Output of a DFT surrogate

Compound & Space group & System & Method & Result \\
\hline
Ag1 Ba1 La1 S1 Te2 & Cmcm & - & ML-hybrid DFT (HSE06) & α$_{el}$ 29 Å³ per formula unit \\
As2 Au1 Ti6 & P$\bar{6}$2m & - & ML-DFT (r2SCAN) & minimum plasma energy ħω_p 1.6 eV \\
Mg3In6Se4S8 & C2/c & - & ML-DFT (r2SCAN) & r2SCAN gap without SOC 1.5 eV \\
MnGaCo8Rh & P4/mmm & - & ML-DFT (r2SCAN) & minimum plasma energy ħω_p 4.9 eV \\
Sr2InGaCu2Ir2 & Cm & - & ML-DFT (r2SCAN) & Fermi-level density of states 0.50 per eV per atom \\
Cs2Sr2BiSb & P4mm & at 300 K & ML-r2SCAN+rVV10 & Γ$_{4ph}$ as a percentage of Γ$_{total}$ for heat-carrying phonons 16 \\
Li2Cr3Cl2F6 & P21/c & - & ML-r2SCAN+U shifted to the HSE06 gap & long-wavelength refractive index 1.6 \\
Cu4 Li6 Pa3 Rb10 S20 U2 & C2/m & - & ML-r2SCAN+rVV10 & vibrational free energy at 100 K 26 meV/atom \\
Sr2CrPtO6 & P21/c & at 300 K & ML-r2SCAN+U & phonon frequency below which 50% of the heat is carried 62 cm^-1 \\
Ag1 Bi1 O1 Rh1 & P3m1 & - & ML-DFT (r2SCAN) & D$_{calc}$ 10 g cm⁻³ \\
Bi1 Cs1 S1 Se1 & R3m & - & ML-r2SCAN+rVV10 & stiffness coefficient c$_{11}$ 73 GPa \\
F1 Ga1 Na2 O2 & Pmmn & - & ML-r2SCAN shifted to the HSE06 gap & Abbe number 45 \\